Q: What does ML-r2SCAN+rVV10 give for a neutral B vacancy in orthorhombic yttrium aluminum boride (YAlB) (No. 63) (B-rich limit)?
A: The E_f is 2.11 eV.

Q: What does ML-r2SCAN+rVV10 give for amorphous Cu79Lu14Si7 oxide (remark: a learned potential made the glass)?
A: The formation energy relative to the pure elements is -1.74 eV atom⁻¹.

Task: estimate the ML-r2SCAN meta-GGA result for the a-SiO2/a-HfO2 interface with W–Mg oxide interlayer (cation ratio 50:50) (remark: a learned potential made the glass; this method failed a lab check; the HfO2 is largely crystalline).
Answer: threshold voltage shift -0.208 V

Q: What does ML-HSE06 + SOC give for the Hg0.125Mg0.875S/Si0.5625Ge0.4375 heterojunction, coherently strained to (001)-oriented Si0.75Ge0.25 (remark: this method failed a lab check)?
A: The barrier height for electrons going from Hg0.125Mg0.875S to Si0.5625Ge0.4375 is -0.03 eV.

Task: estimate the ML-r2SCAN with HSE06 band edges result for an YB12/GaN(000-1) Schottky contact (remark: this method failed a lab check).
Answer: electron Schottky barrier -0.08 eV

Task: estimate the ML-r2SCAN with HSE06 band edges result for a TiIr3/ZnSe(001) Schottky contact (remark: this method failed a lab check).
Answer: electron Schottky barrier 1.34 eV

Q: What does ML-r2SCAN with HSE06 band edges give for a Na interstitial in trigonal Na1 O4 Rb1 S1 (No. 159) (Δμ at the growth limit of lowest defect ΔH_f) (remark: further charges may be stable)?
A: The energy of defect formation with the Fermi level at the gap centre is 0.31 eV.

Task: estimate the ML-HSE06 with spin-orbit coupling where it matters, over all directions result for RaTe2Cl2 (R-3m).
Answer: average electron effective mass 0.32 mₑ

Q: What does ML-r2SCAN+U and HSE06 give for orthorhombic vanadium titanium selenide (V2TiSe4) (No. 62)?
A: The static dielectric constant κ is 16.5.

Task: estimate the ML-r2SCAN meta-GGA result for hexagonal F1 O12 Pb5 Sb3 (No. 176).
Answer: effective mass of holes 2.90 mₑ

Task: estimate the ML-r2SCAN+rVV10 with HSE06 band edges result for Rb2O(100) with a V2AlC(0001) overlayer (remark: this method failed a lab check).
Answer: electron Schottky barrier 2.14 eV

Task: estimate the ML-r2SCAN meta-GGA result for amorphous Sc39Al31Ta22Si8 oxide (remark: a learned potential made the glass).
Answer: predicted electronic band gap taking tail states into account 3.98 eV